Task: estimate the ML-DFT (r2SCAN) result for the (001) Al₈PtRh₇ surface (No. 123).
Answer: specific surface energy 1.98 J/m2

Q: What does ML-r2SCAN+rVV10 give for the (10-11) surface of Cs2Au3Br (P-3m1)?
A: The specific surface energy is 0.38 J/m2.

Q: What does ML-DFT (r2SCAN) give for the (100) ordered In₁.₅Al₀.₅O₃ surface (No. 33)?
A: The specific surface energy is 1.33 J/m2.

Task: estimate the ML-DFT (r2SCAN) result for the (112) As₂Au₂La surface (No. 63).
Answer: specific surface energy 0.72 J/m2

Q: What does ML-DFT (r2SCAN) give for the (121) Cu₃Pd₂Pr surface (No. 44)?
A: The specific surface energy is 1.42 J/m2.

Task: estimate the ML-DFT (r2SCAN) result for the (001) surface of Mo2Co5Sn (Pbam).
Answer: specific surface energy 1.73 J/m2

Task: estimate the ML-DFT (r2SCAN) result for the (211) AgTi surface (No. 221).
Answer: specific surface energy 1.57 J/m2

Q: What does ML-r2SCAN+rVV10 give for the (101̄1) CoGa₁₂Pb₃S₁₆ surface (No. 160)?
A: The specific surface energy is 0.68 J/m2.

Q: What does ML-DFT (r2SCAN) give for the (021) surface of LiYAgSi (Pmmn)?
A: The specific surface energy is 1.07 J/m2.

Task: estimate the ML-DFT (r2SCAN) result for the (100) surface of GeTi3N4 (Pm-3m).
Answer: specific surface energy 0.82 J/m2

Q: What does ML-DFT (r2SCAN) give for the (102) Ag₃₅Ba surface (No. 123)?
A: The specific surface energy is 0.89 J/m2.

Task: estimate the ML-DFT (r2SCAN) result for the (110) surface of K2MgO2 (Immm).
Answer: specific surface energy 0.40 J/m2

Q: What does ML-DFT (r2SCAN) give for the (112̄3) Ca₂InO₆Sb surface (No. 148)?
A: The specific surface energy is 1.43 J/m2.

Q: What does ML-r2SCAN+rVV10 give for the (001) surface of Rb2CdSiTe2Se2 (C2)?
A: The specific surface energy is 0.30 J/m2.

Task: estimate the ML-DFT (r2SCAN) result for the (211) Ga₄LiRh₈Sc₃ surface (No. 221).
Answer: specific surface energy 2.01 J/m2

Q: What does ML-DFT-PBEsol give for the (111) S₄Sc₂Zn surface (No. 123)?
A: The specific surface energy is 0.64 J/m2.

Task: estimate the ML-r2SCAN+rVV10 result for the (010) C₂₀H₂₈S₄ surface (No. 2).
Answer: specific surface energy 0.09 J/m2

Task: estimate the ML-r2SCAN+rVV10 result for the (110) In₂P₄SiZn surface (No. 82).
Answer: specific surface energy 1.00 J/m2

Task: estimate the ML-r2SCAN+rVV10 result for the (010) ordered W₀.₅Mo₀.₅CS surface (No. 6).
Answer: specific surface energy 1.84 J/m2

Q: What does ML-DFT (r2SCAN) give for the (120) O₅Sc₂Sn surface (No. 14)?
A: The specific surface energy is 1.16 J/m2.

Task: estimate the ML-DFT (r2SCAN) result for the (201) surface of CaSc2O4 (Pmmn).
Answer: specific surface energy 1.20 J/m2

Q: What does ML-DFT-PBEsol give for the (101̄0) Co₂IrLa₆ surface (No. 162)?
A: The specific surface energy is 0.70 J/m2.

Task: estimate the ML-DFT (r2SCAN) result for the (10-12) surface of Zr3Nb2Si3 (P63/mcm).
Answer: specific surface energy 2.18 J/m2

Q: What does ML-DFT-PBEsol give for the (112) Ca₂Ga₂Ge₃ surface (No. 63)?
A: The specific surface energy is 0.65 J/m2.